# Output of a DFT surrogate for possibly hypothetical materials (not calculations)

According to ML-r2SCAN, La2ScRh4Ga3 (P-4m2) has a 450 nm reflectance of 51.9 %. At the ML-r2SCAN level, Ta4InSnS2 (#51) shows a 450 nm reflectance of 45.8 %. At the ML-r2SCAN level, Y3W2N6 (I4/mmm) shows a 450 nm reflectance of 27.4 %. At the ML-r2SCAN+rVV10 level, Li3Sc5AlIn2Se12 (#121) shows a 450 nm reflectance of 29.5 %. At the ML-r2SCAN level, NdSnOS2 (#129) shows a 450 nm reflectance of 24.6 %. At the ML-r2SCAN level, La3Rh4In2 (#12) shows a 450 nm reflectance of 51.2 %. At the ML-r2SCAN level, Pd2AuSi4 (#166) shows a 450 nm reflectance of 51.9 %. According to ML-r2SCAN, SeZrIn (#107) has a 450 nm reflectance of 44.4 %. According to ML-r2SCAN+rVV10, YZr4Sc3Te16 (#183) has a 450 nm reflectance of 33.5 %. At the ML-r2SCAN level, RhNi2Au (#166) shows a 450 nm reflectance of 63.8 %. According to ML-r2SCAN, La2Pt4AuMn3 (#115) has a 450 nm reflectance of 47.7 %. According to ML-r2SCAN, MgNi5Nb2 (#139) has a 450 nm reflectance of 58.6 %.